Estimates for ideal, clean interfaces

film of cubic CoSi(100) on hexagonal LaGa2(0001) by ML-r2SCAN+rVV10 => work of separation 2.78 J m⁻²
Fm-3m YH2(111) on R-3m RbLaS2(0001) by ML-r2SCAN+rVV10 (remark: this method failed a lab check: work of separation) => work of separation 0.14 J m⁻²
Mg(0001)/VC(110) by ML-r2SCAN+rVV10 (remark: this method has passed no lab check, and failed one on pairs that react) => work of separation 3.2 J m⁻²
film of orthorhombic CaTiO3(010) on rhombohedral KPrO2(10-14) by ML-r2SCAN+rVV10 => work of separation 2.12 J m⁻²
film of cubic Nb3Al2C(100) on cubic BaS(100) by ML-r2SCAN+rVV10 (remark: this method failed a lab check: work of separation) => work of separation 1.06 J m⁻²
Fm-3m PbF2(111) on F-43m ZnTe(111)B by ML-r2SCAN+rVV10 => work of separation 0.47 J m⁻²
Na(110)/Al2SiO5(001) by ML-r2SCAN+rVV10 (remark: this method failed a lab check: a work of adhesion's change between two substrates) => work of separation 0.94 J m⁻²
film of monoclinic HfTe3(001) on tetragonal SrTiN2(001) by ML-r2SCAN+rVV10 (remark: this method failed a lab check: work of separation) => work of separation 0.77 J m⁻²
film of cubic ThN(111) on trigonal TiSe2(0001) by ML-r2SCAN+rVV10 => work of separation 2.92 J m⁻²
Im-3m Nb(110) on I-43m Pd16S7(110) by ML-r2SCAN+rVV10 => work of separation 4.16 J m⁻²
Pnnm In4Te3(010) on I-42d AgInTe2(110) by ML-r2SCAN+rVV10 => work of separation 0.33 J m⁻²
film of tetragonal AgGaS2(110) on cubic NaCl(100) by ML-r2SCAN+rVV10 => work of separation 0.28 J m⁻²
film of trigonal SiTe2(01-11) on hexagonal TaB2(10-11) by ML-r2SCAN+rVV10 => work of separation 1.2 J m⁻²
film of tetragonal PdHg(101) on cubic YPo(100) by ML-r2SCAN+rVV10 => work of separation 1.56 J m⁻²
Fd-3m LuRh2(111) on F-43m HfPdSn(100) by ML-r2SCAN+rVV10 (remark: this method failed a lab check: work of separation) => work of separation 3.63 J m⁻²
R-3m LiPb(01-12) on Fm-3m TiN(100) by ML-r2SCAN+rVV10 => work of separation 0.9 J m⁻²
film of fcc Au(111) on hexagonal Sr3GaN3(0001) by ML-r2SCAN+rVV10 (remark: this method failed a lab check: work of separation) => work of separation 1.37 J m⁻²
Fm-3m Rh2P(110) on Pm-3m SrTiO3(110) by ML-r2SCAN+rVV10 (remark: this method failed a lab check: work of separation) => work of separation 1.19 J m⁻²
film of tetragonal Nb5Si3(101) on hexagonal Dy(10-10) by ML-r2SCAN+rVV10 => work of separation 3.13 J m⁻²
film of rock-salt MgO(100) on cubic CsPbF3(100) by ML-r2SCAN+rVV10 => work of separation 0.52 J m⁻²
P6/mmm TaB2(10-11) on Pa-3 PdAs2(110) by ML-r2SCAN+rVV10 => work of separation 1.87 J m⁻²
film of anti-ThCr2Si2-type Gd2BiO2(001) on cubic ScF3(110) by ML-r2SCAN+rVV10 (remark: this method failed a lab check: work of separation) => work of separation 1.46 J m⁻²
film of cubic TmAu(111) on tetragonal Sr4P2O(110) by ML-r2SCAN+rVV10 (remark: this method failed a lab check: work of separation) => work of separation 1.4 J m⁻²
film of bcc Nb(111) on cubic HfC(100) by ML-r2SCAN+rVV10 => work of separation 3.38 J m⁻²